These notes report only estimates from a machine-learned model of what the named methods would give, not calculations or measurements. Some random noise has been added.

The predicted pairing energy (neutral defects, positive if bound) for Cd(Si)-H(i) in Si, using ML-estimated HSE06, is 2.2 eV.
Here the relaxed interfacial work of separation for BaO-ended BaTiO₃(001) covered first with oxygen at an areal density of 13.7 nm^-2 and then with Nb(110) (remark: not checked against measurements) is given by ML-estimated r2SCAN as about 0.7 J m⁻².
[ML-estimated r2SCAN] The impurity-modified work of separation for an overlayer of Nb(110) on TiN(110) with 3/4 ML of nitrogen at the buried interface (remark: not checked against measurements) is 1.4 J m⁻².
The table lists the ML-estimated HSE06 pair binding energy for neutral pair from neutral constituents (positive if bound) for the Scᵢ–O(N) pair in β-trisilicon tetranitride (P6₃/m, hexagonal) as 0.2 eV.
The ML-estimated HSE06 prediction for the stepwise interstitial binding energy of interstitial nickel bound to a vacancy decorated with two P on adjacent substitutional sites in diamond-cubic germanium (remark: all defects neutral) is 3.5 eV.
The segregation energy per atom (most stable interface position minus a position inside the semiconductor) for an extra vanadium atom between lattice sites at the plane of contact between Au (fcc) and Si(111) (remark: an idealized interface), according to ML-estimated r2SCAN, is -1.1 eV.
Going by ML-estimated HSE06, the binding energy (positive if they attract) (between neutral defects) for Ag on Ga's site next to Re on Ga's site in zinc-blende GaAs (F-43m) should be 0.6 eV.
In the case of a complex of selenium on the phosphorus site and chlorine in an interstitial position (Se_P–Cl_i) in indium monophosphide (InP), the pair binding energy (neutral defects, positive means attraction) from ML-estimated HSE06 is 1.1 eV.
Method: ML-estimated r2SCAN; property: segregation energy (dopant energy at the best interface site minus that inside the semiconductor); structure: one boron atom in place of a host Si atom in the interfacial region of CuS₂/Si(001) (remark: an idealized interface); value: -1.05 eV.
Note on a layer of In(101) on a substrate of Al-ended AlB₂(0001) with nitrogen at 0.43 monolayer coverage sandwiched between them (remark: not checked against measurements): relaxed work of separation (cost per unit area of detaching the film, with the impurity on the more favourable face) with ML-estimated r2SCAN is 0.9 J m⁻².
With ML-estimated r2SCAN, the energy of segregation (dopant at the optimal interface site minus dopant in the semiconductor) for interstitial vanadium at the buried interface of Dy₀.₆Hf₀.₄O₁.₇-covered SiGe₃(001) (remark: an idealized interface; a learned potential made the glass) is about -6.92 eV.
The ML-estimated HSE06 value of the binding energy of the added interstitial for the complex formed when the Nb_i defect joins a vacancy decorated with one Sb on adjacent substitutional sites in diamond cubic Si (Fd-3m) (remark: all defects neutral) is 2.2 eV.
If you need the relaxed separation energy per unit area for Pd(001) in contact with Y₂O₃(110) across an interface containing 10.1 atoms/nm² of magnesium (remark: this method failed a lab check: a work of adhesion's change between two substrates), ML-estimated r²SCAN+rVV10 gives 2.1 J m⁻².
If ML-estimated HSE06 is used for a pair made of Re incorporated on the Ge sublattice and Na incorporated on the Ge sublattice in zinc-blende SiGe (ordered alloy), the resulting binding energy (positive if they attract) (between neutral defects) is 0.9 eV.
Our ML-estimated HSE06 estimate of the association energy (neutral defects, energy cost of separating the pair) for interstitial Nb next to interstitial Pd in tetragonal SrTiO3 (I4/mcm) is about 0.79 eV.
